## In2Ni3B4O12 in P21/c
ML-r²SCAN results
m_e*: 0.61 m_0

## rhombohedral Mg2Ni2Si(0001) surface in R-3m
ML-RPBE results
RPBE-calculated adsorption energy E_ads for CO: -0.61 eV

## NaLiCu6O8 in Cmmm
ML-r²SCAN results
bulk modulus B: 135 GPa

## GaN with an AlP0.14O1.29 overlayer
ML-r2SCAN with hybrid band edges results
remark: a learned potential made the glass; this method failed a lab check
conduction band offset of Al1O1.29P0.14 with respect to GaN: 2.77 eV

## Y3Si2Sn4P6 in P4/nmm
ML-r²SCAN results
formation energy per atom: -0.67 eV/atom

## Zr2Pt2Se3 in C2/m
ML-r²SCAN results
formation energy per atom: -1.09 eV/atom

## Rb2O(111)/Cs2S3(110) heterojunction
ML-r2SCAN+rVV10 with HSE06 band edges results
valence band offset of Rb2O with respect to Cs2S3: 0.89 eV

## a-Sb25Se30Te45
ML-r2SCAN+rVV10 results
remark: a learned potential made the glass
volumetric mass density: 5.56 g/cm³

## WP2(021)/BaSnO3(100) stack
ML-r2SCAN+rVV10 with HSE06 band edges results
remark: this method failed a lab check
n-type SBH: -0.22 eV

## monolayer PtS2 on Pd(100)
ML-r2SCAN+rVV10 results
unrelaxed work of separation W_sep: 1.88 J/m^2

## monoclinic Tl3GaS6 in Cm
ML-r²SCAN results
G: 8.1 GPa

## CsCuO(100)/CaF2(110) heterojunction
ML-r2SCAN+rVV10 with HSE06 band edges results
valence band offset of CsCuO with respect to CaF2: 5.13 eV

## hexagonal Y3CoIn3Sn2 in P-62m
ML-r²SCAN results
unscreened plasma frequency: 2.50 eV

## Ti3AlC2 contact to c-BN(001)
ML-r²SCAN results
interfacial energy σ: 0.35 J/m^2

## Al3LaAs4 in P-43m, at 300 K
ML-r2SCAN+rVV10 results
isotopically pure κ_ph: 7.9 W/mK

## trigonal Cs3Cr2H9 in P-3m1
ML-r²SCAN results
hole eff. mass: 48 m_0

## BaAg5(10-10)/cubic SrZrO3(110) stack
ML-r2SCAN+rVV10 with HSE06 band edges results
remark: this method failed a lab check
n-type SBH: 0.91 eV

## HfSiO4 with a Pt3Ca metal gate
ML-r²SCAN results
remark: a learned potential made the glass; this method failed a lab check
effective metal work function: 4.08 eV

## Ag2BaGeS4(001)/CaSO4(010) heterojunction
ML-r2SCAN+rVV10 with HSE06 band edges results
valence band offset of Ag2BaGeS4 with respect to CaSO4: 3.38 eV

## junction between Ge and Ge0.28125Si0.71875 on GaAs(001)
ML-HSE06 + spin-orbit coupling results
remark: this method failed a lab check
conduction band offset of Si0.71875Ge0.28125 with respect to Ge: -0.48 eV

## TaMoS4 homobilayer
ML-r2SCAN+rVV10 results
remark: this method failed a lab check
separation work: 0.376 J/m^2

## cubic Al in Fm-3m, isolated Ta solute atom
ML-r²SCAN results
E_sol relative to the pure solute element: -0.74 eV

## trigonal InTi3S6(2-1-12) surface in P-31m
ML-r²SCAN results
WF: 4.92 eV

## monoclinic CuSiO3 in C2/c, Si interstitial
ML-HSE06 results
remark: further charges may be stable
acceptor ionization energy (0/-): 3.30 eV